Surrogate-model predictions

ML-r2SCAN+rVV10 gives C2/m CuAl(001) on R-3m Sb(0001) an interfacial work of separation of 1.18 J m-2.
ML-r2SCAN+rVV10 gives a Cu(111) coating on Zr-terminated Zr$_{2}$SnC(0001) (211 MAX structure) (remark: this method has passed no lab check, and failed one on pairs that react) an interfacial work of separation of 3.77 J m-2.
ML-r2SCAN+rVV10 gives V$_{3}$B$_{2}$(100) deposited on RuAl(100) an interfacial work of separation of 7.77 J m-2.
ML-r2SCAN+rVV10 gives Au(111) deposited on KErS$_{2}$(10$\bar{1}$4) (remark: this method failed a lab check: work of separation) an interfacial work of separation of 0.88 J m-2.
ML-r2SCAN+rVV10 gives Ni$_{3}$Si(110) deposited on SrMg$_{2}$Bi$_{2}$(0001) (remark: this method failed a lab check: work of separation) an interfacial work of separation of 2.26 J m-2.
ML-r2SCAN+rVV10 predicts that Ti$_{2}$GaN(0001) deposited on Cs(111) has an interfacial work of separation of 0.9 J m-2.
ML-r2SCAN+rVV10 predicts that R-3m PtCoO2(0001) on P213 RhSi(100) has an interfacial work of separation of 4.87 J m-2.
ML-r2SCAN+rVV10 gives Fm-3m PbTe(100) on Pn-3m Ag2O(110) an interfacial work of separation of 1.12 J m-2.
ML-r2SCAN+rVV10 predicts that Co$_{2}$AlSi$_{2}$(0001) deposited on rhombohedral InSe(0001) (remark: this method failed a lab check: work of separation) has an interfacial work of separation of 0.35 J m-2.
ML-r2SCAN+rVV10 predicts that Fm-3m InTe(110) on Fm-3m Pd(100) has an interfacial work of separation of 2.35 J m-2.
ML-r2SCAN+rVV10 predicts that Ni$_{3}$Sn$_{4}$(20$\bar{1}$) deposited on V$_{2}$O$_{5}$(001) (remark: this method failed a lab check: work of separation) has an interfacial work of separation of 1.03 J m-2.
ML-r2SCAN+rVV10 gives Ag(110) deposited on PbTe(111) (remark: this method failed a lab check: work of separation) an interfacial work of separation of 0.89 J m-2.